1. monolayer arsenene contacted by Ru(10$\bar{1}$1): ML-r2SCAN+rVV10 unrelaxed work of adhesion 2.89 J/m^2
2. monolayer ZrSe$_3$ contacted by Ir(111): ML-r2SCAN+rVV10 unrelaxed work of adhesion 1.94 J/m^2
3. monolayer PtTe$_2$ contacted by As(0001): ML-r2SCAN+rVV10 unrelaxed work of adhesion 0.30 J/m^2
4. monolayer SnO on Hf(0001): ML-r2SCAN+rVV10 unrelaxed work of adhesion 1.58 J/m^2
5. monolayer WS$_2$ contacted by ZrTe$_2$: ML-r2SCAN+rVV10 unrelaxed work of adhesion 0.27 J/m^2
6. monolayer WSSe (S side down) contacted by Sn(100): ML-r2SCAN+rVV10 unrelaxed work of adhesion 0.39 J/m^2
7. monolayer MoTe$_2$ contacted by TaSe$_2$: ML-r2SCAN+rVV10 unrelaxed work of adhesion 0.34 J/m^2
8. monolayer MoSSe (S side down) contacted by Y(0001): ML-r2SCAN+rVV10 unrelaxed work of adhesion 2.52 J/m^2
9. monolayer GeSe on TiC(100): ML-r2SCAN+rVV10 unrelaxed work of adhesion 0.90 J/m^2
10. monolayer α-In$_2$Se$_3$ (tetrahedral In down) contacted by RuO$_2$(110): ML-r2SCAN+rVV10 unrelaxed work of adhesion 0.40 J/m^2
11. monolayer SnO on Td-WTe2: ML-r2SCAN+rVV10 unrelaxed work of adhesion 0.20 J/m^2
12. monolayer PtS$_2$ contacted by MoSi$_2$(110): ML-r2SCAN+rVV10 unrelaxed work of adhesion 1.28 J/m^2
13. monolayer ZrSe$_2$ contacted by Tl(0001): ML-r2SCAN+rVV10 unrelaxed work of adhesion 0.62 J/m^2
14. monolayer BiOBr contacted by Au(110): ML-r2SCAN+rVV10 unrelaxed work of adhesion 0.45 J/m^2
15. monolayer ZrS$_2$ contacted by TiC(100): ML-r2SCAN+rVV10 unrelaxed work of adhesion 0.63 J/m^2
16. monolayer WSe$_2$ contacted by Ti$_3$C$_2$Cl$_2$: ML-r2SCAN+rVV10 unrelaxed work of adhesion 0.28 J/m^2